{"formula": "Sb", "sg": "R-3m", "case": "dilute Zn solute", "xc": "ML-r2SCAN+rVV10", "heat of solution from its element [eV]": 0.6}